Estimates, from a fitted model

For each compound: ML-estimated energy gap [electron-volts]; ML-estimated Debye temperature [K]; ML-estimated atomic volume Ω [Å³]; ML-estimated thermal conductivity [W/(cm K)]; ML-estimated formation enthalpy [eV per atom]
Fe$_{2}$B$_{2}$S$_{5}$: 1.93, 339, 16.1, 0.043, -0.58
LiAg3PbS4: 1.15, 174, 22, 0.0045, -0.39
K$_{2.97}$Cs$_{0.03}$Ga$_{3}$Ge$_{7}$Se$_{20}$: 2.33, 191, 27, 0.0072, -0.65
Zr$_{0.9}$Ti$_{0.1}$S$_{3}$: 1.81, 302, 20, 0.040, -1.56
Sr5P2.94Ge0.06H: 1.38, 277, 27, 0.015, -1.09
Zn0.85Mn0.15O: 3.25, 405, 12.2, 0.10, -1.84
GaAgHg2Te4: 0.33, 152, 31, 0.009, -0.23
Na$_{6}$PS$_{5}$Cl: 3.43, 287, 22, 0.011, -1.29
Ni$_{0.5}$Mn$_{0.5}$Br$_{2}$: 3.14, 162, 26, 0.022, -0.94
C$_{3}$CaMg$_{2}$O$_{12}$W: 4.20, 465, 11.3, 0.027, -2.28
Na$_{0.6}$Tl$_{1.4}$Ga$_{2}$GeS$_{6}$ (Fdd2): 2.92, 216, 25, 0.0070, -0.76
Cs$_{0.6}$Li$_{0.4}$GaS$_{2}$: 3.86, 242, 26, 0.017, -1.28
erbium niobate: 4.95, 432, 12.2, 0.029, -3.46
Ba$_{2}$MoO$_{5}$: 3.48, 313, 15.9, 0.016, -2.80
Cs$_{4}$La$_{0.5}$Ce$_{0.5}$As$_{3}$S$_{7}$: 2.23, 169, 32, 0.0051, -1.20
Zn0.21Cd0.79S: 2.61, 235, 24, 0.056, -0.82